Within ML-r2SCAN meta-GGA, monoclinic Al4 Ba5 Nd1 [No. 12] is found to have a vt of 1.69 km/s. Within ML-r2SCAN + SOC, Sr6LuAl(BO3)6 [P-1] is found to have a conduction-electron spin splitting of 0.0 meV. Within ML-r2SCAN shifted to the HSE06 gap, cubic Al12 Ca14 O35 Zn4 [No. 196] is found to have a static index of refraction (electronic only) of 1.95. Within ML-r2SCAN meta-GGA, Ba2Ir2GaSn3 [Cm] is found to have a −Re(ε)/Im(ε) at a wavelength of 633 nm of 0.12.